Estimates, from a fitted model

# ML-estimated enthalpy of formation ΔH_f [eV atom⁻¹]; ML-estimated highest optical mode frequency [cm⁻¹]; ML-estimated volume per atom [Å³ per atom]; ML-estimated total thermal conductivity [W m⁻¹ K⁻¹]; ML-estimated θ_D [K]
Br19Cd2Nb3: -0.98, 282, 31.2, 0.67, 130
Cr0.88Fe0.12: 0.07, 339, 11.98, 11.7, 570
ZrGe (Pnma): -0.92, 269, 18.61, 13.5, 420
Ga3Pd2: -0.62, 227, 15.97, 52, 300
BaAu4: -0.44, 144, 22.5, 27.9, 140
Cl3Pb: -0.99, 287, 27.3, 0.64, 150
Mn3Zn3FeOF13: -2.67, 610, 12.10, 2.16, 400
RbBrF4: -1.68, 540, 18.88, 0.71, 170
TeP2: -0.05, 461, 24.8, 5.6, 240
HfAl1.45P1.55: -0.97, 427, 17.79, 19.5, 420
S4Pd9: -0.27, 385, 15.44, 1.85, 240
K2CsNdBr6: -2.13, 191, 39.0, 0.52, 130
AlC2: 0.19, 1518, 10.69, 49.3, 650
MoCo2Si: -0.35, 300, 11.89, 20.0, 410
In7Pt10: -0.53, 214, 18.41, 18.1, 260
scandium bromide: -1.99, 283, 30.5, 1.70, 170
SSb: -0.27, 302, 25.5, 1.44, 200
Se7P4: -0.15, 476, 26.1, 2.26, 170
GeC: 0.12, 772, 11.92, 536, 740
Ca2ZnWO6: -2.72, 833, 11.70, 2.44, 440
TiW2: -0.02, 348, 16.47, 54, 360
Ni5O2: -0.55, 492, 10.03, 23.1, 390
Cu4S3 (No. 14): -0.26, 371, 15.89, 2.34, 280
Na2Mg3: 0.01, 264, 27.8, 50.1, 310
Cl0.9Ti2.1O6: -2.18, 1000, 13.53, 2.82, 410
NaGd4TbTe2O14: -2.90, 757, 13.02, 1.62, 420
Bi3Ru5S12: -0.49, 402, 18.90, 2.25, 280
Te0.99Se0.01: -0.02, 149, 34.0, 1.73, 150
RhC: 0.15, 787, 10.34, 28.1, 460
Sb5ClO7: -1.42, 704, 17.81, 1.42, 240
Sr3(PS4)2: -1.45, 598, 24.3, 1.27, 280